Machine-learning estimates for known or invented materials (not first-principles results)

Pd3B/AlSb (110) metal-semiconductor junction by ML-r²SCAN => interfacial energy γ -0.30 J/m²
tetragonal TeO2 (101) grown on cubic RbCl (100) by ML-r2SCAN+rVV10 with HSE06 band edges => valence band offset E_v(TeO2) − E_v(RbCl) 0.30 eV
Cu2ZnGaAlSe5 (01-2) (P1) by ML-r²SCAN => surface energy per unit area 0.44 J/m²
Pr2Si2Bi12PbO27 (P3m1), O vacancy defect (Vac_O) by an ML model of the study of a defect (r2SCAN, against HSE06's band edges) (remark: further charges may be stable) => defect formation energy E_f (E_F at midgap, most favorable chemical potentials) 0.18 eV
amorphous Si58Hf42 oxynitride with 47% N by ML-r2SCAN with HSE06's shift (remark: a learned potential made the glass; this method failed a lab check) => estimated optical band gap (Tauc) 4.01 eV
AlSi4As (P3m1), Si vacancy defect (Vac_Si) by ML-HSE06 (remark: further charges may be stable) => acceptor ionization energy (0/−1) 0.69 eV
Pbam PbZrO3(001) on I4/mcm TlInSe2(110) by ML-r2SCAN+rVV10 with HSE06 band edges => valence band offset E_v(PbZrO3) − E_v(TlInSe2) -1.32 eV
ScSiS3 (2-1-12) (P-31m), from the bulk band edges by ML-HSE06 => ionization potential (IP) 6.70 eV